According to ML-r²SCAN+rVV10 with HSE06 band edges, CuAlTe2(001) covered by CuAu(001) (remark: this method failed a lab check) has an n-type barrier height of 1.73 eV.

According to ML-HSE06, on the structure from r²SCAN+rVV10, BCuGaS3 (I-42d) has an ε∞ (HSE06) of 6.68.

At the ML-r²SCAN with HSE06 band edges level, a nitrogen-on-selenium antisite in Li8N2Se (I4_1md) (optimal growth conditions for forming the defect) (remark: further charges may be stable) shows a formation energy for EF in the middle of the band gap of 1.35 eV.

At the ML model of a dielectric-dependent hybrid + spin-orbit coupling level, CaZrO3/CaHfO3 on KTaO3(001) (remark: this method failed a lab check) shows a ΔEv (first layer relative to the second layer) of -0.07 eV.

According to ML-r²SCAN+U+rVV10, Mn2NbO19TaTe6 (Pba2) has an ε(0) of 24.4.

At the ML-r²SCAN with hybrid band edges level, a-Mg0.8Al0.2O1.1 on top of GaN (remark: a learned potential made the glass; this method failed a lab check) shows a conduction band offset (insulator relative to the semiconductor) of 1.25 eV.

At the ML-r²SCAN level, RbHf2Nb2P3O17 (F222) shows a conduction-band effective mass of 2.9 m_e.

At the ML-r²SCAN+U level, Co and Ta on each other's sites in Ba3CoTa2O9 (P-3m1) (charge: 0) shows a close anti-site pair energy of 1.58 eV.

At the ML-r²SCAN with HSE06 band edges level, WGe2/AlN(000-1) (remark: this method failed a lab check) shows an n-type barrier height of 2.52 eV.

At the ML-r²SCAN+rVV10 with HSE06 band edges level, cubic SrZrO3(100) covered by Ta5B6(010) (remark: this method failed a lab check) shows an n-type barrier height of 1.81 eV.

At the ML-r²SCAN level, amorphous Si78Ti22 oxide (remark: a learned potential made the glass) shows an energy of formation of -2.94 eV atom⁻¹.

At the ML-r²SCANh level, Ba3OSb2 (Pbam) shows an estimated electronic band gap of 1.13 eV.

At the ML-r²SCAN level, Ga5PdSrTm (P4/mmm) shows a ħω_p of 4.88 eV.

According to ML-r²SCAN+rVV10 with HSE06 band edges, TmN(100) covered by V2AlC(10-10) (remark: this method failed a lab check; 4f levels left out) has an n-type barrier height of -0.08 eV.

At the ML-r²SCAN level, the La2Pt5Zn5(501) surface (Pmmm) shows a ΔE_O* (r2SCAN) of -1.73 eV.

At the ML-r²SCAN level, an AuMg gate electrode on a-HfO2 (remark: a learned potential made the glass) shows a W_sep (unrelaxed) of 2.03 J/m^2.

At the ML-r²SCAN+rVV10 level, a-BaO–TiO2 (66 mol% BaO, 34 mol% TiO2) (remark: a learned potential made the glass) shows a material density of 4.97 g/cm3.

According to ML-HSE06, KO19P5Ti3 (Cm) has an electronic contribution to the dielectric constant of 3.04.

At the ML-r²SCAN level, C4Ti4W (I4/m) shows an unscreened plasma frequency ωp from the r²SCAN functional of 3.66 eV.

According to ML-r²SCAN with hybrid band edges, a-Sc0.8Y0.2O1.5 on top of GaN (remark: a learned potential made the glass; this method failed a lab check) has a conduction band offset (insulator relative to the semiconductor) of 1.63 eV.

According to ML-r²SCAN, BrClCs2F4Os (P-1) has an estimated electronic band gap of 0.78 eV.

According to ML-r²SCAN+rVV10, As3BaK (C2/m) has a hole effective mass mh* of 1.65 m_e.

According to ML-r²SCAN+rVV10, a film of Cu3Au(111) on HfSiO4(100) (remark: this method failed a lab check) has an ideal work of separation of 0.78 J/m^2.

At the ML-r²SCAN+rVV10 level, a film of TiAl(101) on PbF2(111) (remark: this method failed a lab check) shows an ideal work of separation of 1.32 J/m^2.